Crystal & Space group & Case & Theory & Remark & Result \\
\hline
Mg$_{2}$AlCuB$_{4}$S$_{10}$ & I-42m & Cu vacancy ($\mathrm{V_{Cu}}$), growth conditions most conducive to defect formation & ML-r²SCAN with HSE06 band edges & further charges may be stable & formation energy with the Fermi level at midgap -0.22 eV \\
Li$_{3}$La$_{2}$TbCd$_{3}$S$_{9}$ & P1 & - & ML-HSE & 4f levels left out & predicted bandgap energy 3.09 eV \\